Predictions of a model fitted to DFT for real and hypothetical materials (not first-principles results)

Within ML-DFT-r2SCAN, the In₂AsP(110)/ErH₂ interface is found to have an interface energy E_int of -0.11 J/m2. Within ML-r2SCANh, Hg2IBr5 (C2) is found to have an εs of 10.3. Within ML-r2SCAN+rVV10, Cs₆AgOs₃Cl₆F₁₄ (P1, no. 1) is found to have a G of 7.0 GPa. amorphous Nb₂₅.₁Ta₃.₄O₇₁.₄ was studied in ML-DFT-r2SCAN (remark: a learned potential made the glass), where its zero-frequency dielectric constant equals 24.0. the InP₁₋ₓSbₓ (x = 0.375)/AlₓGa₁₋ₓSb (x = 0.1875) heterojunction (substrate: InAs(001)) was studied in ML-HSE06 + SOC (remark: this method failed a lab check), where its VBO (InP₀.₆₂₅Sb₀.₃₇₅ − Al₀.₁₈₇₅Ga₀.₈₁₂₅Sb) equals -0.32 eV. K₂Pb₃ThF₁₂ (P6̄, no. 174) was studied in ML-DFT-r2SCAN, where its me* equals 2.29 m₀. PbHfSi2O7 (C2) was studied in ML-DFT-r2SCAN, where its hole effective mass equals 2.10 m₀. Sc₂Mn₂O (R3̄m, no. 166) was studied in ML-DFT-r2SCAN, where its bulk modulus B equals 90 GPa. Ta4MoC4 (Pbca) was studied in ML-DFT-r2SCAN, where its formation enthalpy equals -0.61 eV per atom. SnTi₂O₆ (P3̄1m, no. 162) was studied in ML-r2SCAN+rVV10, where its predicted band gap Eg equals 2.45 eV. Within ML-DFT-r2SCAN, the Ga₂AsP(110)/ZrN interface is found to have an interface energy E_int of 1.54 J/m2. amorphous Sn₁₉.₁Zn₁₀.₅Hf₄.₅In₃.₄O₆₂.₆ was studied in ML-r2SCAN+rVV10 (remark: a learned potential made the glass), where its elastic modulus (E) equals 122 GPa. Cr₃Ir₇ (Amm2, no. 38) was studied in ML-DFT-r2SCAN, where its formation enthalpy equals -0.22 eV per atom. Within ML-r2SCAN+rVV10, AlGaSe₃ (Cmc2₁, no. 36) is found to have a predicted band gap Eg of 2.00 eV. Within ML-DFT-r2SCAN, Sr3Mg2Sn (Cmmm) is found to have a predicted band gap Eg of 0.00 eV. a titanium trisulfide(1 7 0) slab (Cmcm, no. 63) (from the bulk band edges) was studied in ML-DFT-HSE06, where its ionisation energy equals 5.72 eV. Within ML-DFT-r2SCAN, Ag₂Au₄Ga (Cmmm, no. 65) is found to have a G of 22.4 GPa. amorphous Y49Ge38Zn13 oxide was studied in ML-DFT-r2SCAN (remark: a learned potential made the glass), where its zero-frequency dielectric constant equals 14.2. Within ML-r2SCAN+rVV10, As2S3 (P21/c) is found to have a G of 13.0 GPa. Mg on Y's site in YCuO2 (R-3m) (in the growth that favours it most) was studied in ML-r2SCAN with HSE06 band edges (remark: further charges may be stable), where its energy of defect formation with the Fermi level at the gap centre equals 0.09 eV. Within ML-DFT-r2SCAN, Sc₈C₃N₄ (R3̄m, no. 166) is found to have a direction-averaged coefficient of linear thermal expansion (CLTE) at room temperature of 7.4 10⁻⁶/K. WC(101̄0) on a Cu₃Sn(001) substrate was studied in ML-r2SCAN+rVV10 (remark: this method failed a lab check), where its work of separation equals 2.55 J/m2. Within ML-r2SCAN+rVV10, C₁₂H₁₂CoS (Pbcn, no. 60) is found to have a predicted band gap Eg of 1.14 eV. Tc and Nd on each other's sites in Tc3NdRu2O9 (P63/mmc) (charge: 0) was studied in ML-DFT-r2SCAN, where its site-exchange energy for two neighboring atoms equals 4.71 eV.